Mg5Zn4Sn3O15 (space group Cmm2) was studied in ML-r2SCANh, where its static dielectric constant ε0 equals 10.8.
Within ML-r2SCAN, triclinic BaCa₁₃Mn₁₈Sn₃ (space group P1, No. 1) is found to have a bulk modulus B of 34.4 GPa.
Within ML-r2SCAN+rVV10, the (101̄) surface of monoclinic Ag₂Fe₄S₇ (space group P2₁, No. 4) is found to have a surface energy per unit area of 0.55 J m⁻².
tetragonal CaSc₂Pt₂ (space group I4/mmm, No. 139) was studied in ML-r2SCAN, where its plasma frequency equals 3.35 eV.
The (010) surface of orthorhombic KTlTe₂ (space group Pmc2₁, No. 26) was studied in ML-r2SCAN+rVV10, where its IP equals 4.10 eV.
Within ML-r2SCAN+rVV10, tetragonal MgTlAlTe₄ (space group I4̄, No. 82) is found to have an average lattice thermal conductivity κL at room temperature without isotope scattering (Boltzmann transport equation, r2SCAN) of 1.92 W/m-K.
cubic MgCd₃S₄ (space group P4̄3m, No. 215) was studied in ML-r2SCAN+rVV10, quasi-harmonic to first order, where its average linear CTE at room temperature (r2SCAN) equals 3.8 ppm/K.
amorphous Si₀.₅₈Al₀.₂₉Ta₀.₁₃O₁.₂₆N₀.₄₄ was studied in ML-r2SCAN (remark: a learned potential made the glass), where its E_form equals -2.40 eV atom⁻¹.
Within ML-r2SCAN with HSE06 band edges, As on Al's site in GaAl3As4 (space group P-43m) (remark: further charges may be stable) is found to have an acceptor ionization energy (−1/0) of 1.98 eV.
Within ML-r2SCAN+D3, amorphous Ge₁₁Sb₂₆Se₆₃ (at.%) (remark: a learned potential made the glass) is found to have an E_form of -0.19 eV atom⁻¹.
Within ML-r2SCAN, tetragonal BaLa₂CuO₅ (space group I4/mcm, No. 140) (temp. 300 K) is found to have an isotopically pure lattice thermal conductivity of 2.57 W/m-K.
Within ML-r2SCAN+D3, amorphous Ga12Sb6Te49Se33 (remark: a learned potential made the glass) is found to have an E_form of -0.12 eV atom⁻¹.
Within ML-r2SCAN, the InAlAs₂(001)/CaSi interface is found to have an interface energy of -0.50 J m⁻².
Ni₃Sn₄(001) on top of AlAs(100), fit 2 was studied in ML-r2SCAN+rVV10 with HSE06 band edges (remark: this method failed a lab check), where its Schottky barrier height for electrons equals 1.06 eV.
The (112̄3) surface of hexagonal Gd₂Pd₂Bi₃O (space group P6₃, No. 173) was studied in ML-r2SCAN, where its work function φ equals 3.89 eV.
I41/a BaWO4(001) on Ibam SiSe2(010) was studied in ML-r2SCAN+rVV10 (remark: this method failed a lab check), where its interfacial work of separation equals 0.28 J m⁻².
Within ML-r2SCAN, the (100) surface of monoclinic gadolinium titanate (space group P2₁/c, No. 14) (from the bulk band edges) is found to have an IP of 6.92 eV.
Within ML-r2SCAN, monoclinic Y₂NbCrW₄C₃N₃ (space group C2, No. 5) is found to have a shear modulus of elasticity of 152 GPa.
Within ML-r2SCAN+rVV10 with HSE06 band edges, AgBr(110)/SrMg₂Sb₂(0001) is found to have a valence-band edge of AgBr above that of SrMg₂Sb₂ of -1.23 eV.
Ca3ZnO4 (space group Cm) was studied in ML-HSE06, where its predicted band gap equals 3.84 eV.
Within ML-r2SCAN+rVV10 with HSE06 band edges, LiO(0001)/6H SiC(0001)B is found to have a valence-band edge of LiO above that of SiC of -0.37 eV.
Within ML-r2SCAN, orthorhombic Cu₃NbO₄ (space group Pnma, No. 62) is found to have a high-frequency dielectric constant ε∞ of 6.42.
Within ML-r2SCAN+U, monoclinic BaRuF₅ (space group P2₁/c, No. 14) (remark: without LO-TO splitting) is found to have a highest optical phonon frequency at Γ of 584 cm-1.
The (001) surface of orthorhombic LaCoNi₂ (space group Pmma, No. 51) was studied in ML-RPBE, where its DFT (RPBE) adsorption energy for H* equals -0.58 eV.